Neural-network predictions for real and hypothetical materials (not first-principles results).

ML-r2SCAN meta-GGA run on TiGe2O6 [P42/mnm], (110) surface finished: VBM depth below vacuum = 8.03 eV
ML-r2SCAN+rVV10 run on In2GaAlAs4 [P222_1] (remark: without LO-TO splitting) finished: ω_max(Γ) = 355 cm-1
ML-r2SCAN with HSE06 band edges run on NiZn on Si(001) (remark: this method failed a lab check) finished: ΦBn = 0.48 eV
ML-r2SCAN+rVV10 run on Li3Al2BiS6 [P21/m] finished: incompressibility = 46.5 GPa
ML-r2SCAN+rVV10 run on Fm-3m LiI(100) on I-42d ZnCN2(110) (remark: this method failed a lab check) finished: work of separation (WoS) = 0.38 J/m2
ML-r2SCAN meta-GGA run on Sb2(SO4)3 [P21/c] finished: predicted electronic band gap = 4.87 eV
ML-r2SCAN meta-GGA run on Ca12In8Cu2Ag [Cm] finished: incompressibility = 35.1 GPa
ML-r2SCAN meta-GGA run on NaSeSNCl2O4 [P21/c] finished: hole effective mass mp* = 11.8 m_e
an ML model of a dielectric-dependent hybrid with spin–orbit coupling run on LaScO3/PbHf0.5Ti0.5O3 on La0.5Bi0.5Al0.5Sc0.5O3(001) (remark: this method failed a lab check) finished: conduction band discontinuity ΔEc (positive if higher in PbHf0.5Ti0.5O3) = -2.09 eV
ML-r2SCAN+U run on Ag2Gd3O6 [P-1] finished: ΔHf = -2.58 eV per atom
ML-r2SCAN+rVV10 run on amorphous GaGeSiTe (atomic ratio Ga:Ge:Si:Te = 13:16:19:52) (remark: a learned potential made the glass) finished: elastic modulus = 27.2 GPa
ML-HSE06 hybrid DFT run on Rb3Ca2PaSe6 [C2/m], Br substituting for Se (remark: further charges may be stable) finished: donor level (+1/0) above Ev = 2.28 eV
ML-r2SCAN+rVV10 run on amorphous Zn14.9La11.7Si10.5Hf3.2O59.8 (remark: a learned potential made the glass) finished: formation energy per atom = -2.91 eV per atom
ML-r2SCAN+rVV10 run on bilayer HfTe3 (remark: this method failed a lab check) finished: reversible work of separation per unit interface area = 0.381 J/m2
ML-RPBE run on CaRhSiN [P4/nmm], (001) surface finished: hydrogen adsorption energy calculated with the RPBE functional = 0.09 eV
ML-RPBE run on Ta3Al2C [P4132], (110) surface finished: hydrogen adsorption energy calculated with the RPBE functional = -1.09 eV
ML-r2SCAN+rVV10 run on amorphous Hf52Ta26Y22 oxide (remark: a learned potential made the glass) finished: density (d) = 8.28 g/cc
ML-r2SCAN meta-GGA run on Ti9Ni2Ru18B8 [P4/mbm] finished: predicted electronic band gap = 0.00 eV
an ML model of the study of a defect (r2SCAN, against HSE06's band edges) run on TaLaO4 [Cmc21], Br on O's site (remark: further charges may be stable) finished: mid-gap defect formation energy in the most favourable chemical-potential limit = 0.80 eV
ML-r2SCAN+rVV10 run on cubic TlCl(110) deposited on tetragonal FePd(100) (remark: this method failed a lab check) finished: work of separation (WoS) = 1.26 J/m2
ML-r2SCAN+U run on Sr2MnOsO6 [P2_1/c] finished: CBM effective mass = 1.60 m_e
ML-r2SCAN+rVV10 run on amorphous Si57H26C17 at 1.297 g/cm³ (remark: a learned potential made the glass) finished: formation energy per atom = 0.23 eV per atom
an ML model of a learned potential run on amorphous Si20.3Ta14.1O45.3N20.3 finished: mass per unit volume = 4.75 g/cc
ML-HSE06 hybrid DFT run on Cs2AgInF6 [I4/m] finished: high-frequency dielectric constant = 2.37
ML-r2SCAN+rVV10 with HSE06 band edges run on tetragonal MnF2(100) covered by cubic Ta(100) (remark: this method failed a lab check) finished: ΦBn = 2.14 eV
ML-r2SCAN with HSE06 band edges run on SiO2 [Pbcn], Si vacancy (remark: further charges may be stable) finished: acceptor ionization energy (0/−1) = 2.04 eV
ML-r2SCAN+rVV10 on a learned potential's paths run on MgSc2Te4 [I-4], Te_i migration, path: the easiest finished: activation energy for migration = 0.40 eV
ML-r2SCAN meta-GGA run on Ta7VGe2C5 [P6_3/mmc] (remark: without LO-TO splitting) finished: ω_max(Γ) = 690 cm-1
ML-r2SCAN meta-GGA run on tantalum (Ta) [P6_3/mmc], Ge at infinite dilution finished: solution energy relative to the elemental solute = -0.77 eV
ML-r2SCAN+rVV10 with HSE06 band edges run on cubic CaO(100) covered by tetragonal Pt2Si(100) (remark: this method failed a lab check) finished: ΦBn = 2.81 eV
ML-r2SCAN+rVV10 run on Bi4As2Se3 [P-3m1] finished: CBM effective mass = 0.160 m_e
ML-r2SCAN meta-GGA run on LuZr on an a-HfSiO4 substrate (remark: a learned potential made the glass; this method failed a lab check) finished: effective metal work function = 3.73 eV